Output of a DFT surrogate for real and hypothetical materials (not first-principles results).

formula & symmetry & case & method & remark & charge-state transition level (0/-1) referenced to the VBM [eV] \\
\hline
Ag2Al2SeS3 & C2 & Ir on Al's site & ML-r²SCAN with HSE06 band edges & further charges may be stable & 1.77 \\